Approximate values: calculated results with some random noise added.

Result for a pair made of an oxygen vacancy defect and nitrogen on the oxygen site in hexagonal La2O3 (P-3m1, no. 164) (remark: a level of N_O–v_O may be missing), approximate PBE0 level, E_b (N_O′ + Vac_O^{••} -> (N_O–Vac_O)^{•}, positive means attraction): about 0.7 eV.
In the case of Si on Al's site next to a vacancy of La in rhombohedral LaAlO3 (R-3c) (remark: the host may rearrange around Si_Al–v_La(0)), the E_b (neutral pair from neutral constituents, positive means attraction) from approximate HSE06 hybrid DFT is 5.2 eV.
Applied to tetragonal Si3Ge(112) [diamond structure (110)]/cubic PbSe(110), approximate r²SCAN+rVV10 with HSE06 band edges gives the conduction-band edge of Si3Ge above that of PbSe as about 0.9 eV.
At the approximate r2SCAN meta-GGA level, the E_m in the (1 0 0) plane (upper bound) for arsenic hopping between interstitial positions in β-Ga2O3 (triply positive) is 1.72 eV.
Within the approximate r²SCAN+rVV10 with HSE06 band edges approximation, the conduction-band edge of Cu2CdGeTe4 above that of MoS2 for stannite Cu2CdGeTe4(103)/rhombohedral MoS2(0001) takes the value -0.04 eV.
For Cu as an interstitial at the interface of Si0.5Ge0.5 on Si(111) (0.65×10¹⁴ per cm²) (remark: another sort of site lies lower; the alloy is an ordered stand-in), approximate r2SCAN meta-GGA gives the impurity energy at the interface relative to the Si interior as about -0.1 eV.
For silicon hopping between interstitial positions in wurtzite AlN (net charge 0), the (0 0 1) in-plane migration barrier expected from approximate r2SCAN meta-GGA is 0.94 eV.
In the approximate r2SCAN meta-GGA description of a pair made of silicon on the hafnium site and niobium on the hafnium site in monoclinic HfO2, the trap level E_t − E_v (0/+) is about 3.69 eV.
Using approximate HSE06 hybrid DFT, we find that the E_b (neutral pair from neutral constituents, positive means attraction) for a pair made of substitutional sulfur and substitutional gallium in diamond cubic Si (Fd-3m, no. 227) is 2.4 eV.
System: a pair made of fluorine on the oxygen site and fluorine on the oxygen site in anatase (TiO2); functional: approximate r2SCAN meta-GGA; E(d = 3.73 Å) − E(nearest pair) for q = +2 (lowest found): 0.1 eV.
The valence-band edge of ZrSSe above that of Mo0.75W0.25S2 that approximate r²SCAN+rVV10 with HSE06 band edges assigns to a MoxW1−xS2 (x = 0.75)/ZrSSe van der Waals heterostructure (remark: this method failed a lab check: barrier for holes) is about -0.50 eV.
Evaluating the conduction-band edge of KTa0.5Nb0.5O3 above that of SrTiO3 for the SrTiO3/KTaxNb1−xO3 (x = 0.5) heterojunction, (001) orientation, at the in-plane lattice constant of SrTiO3 (remark: this method failed a lab check: barrier for electrons) with approximate dielectric-dependent hybrid + spin-orbit coupling gives -0.5 eV.
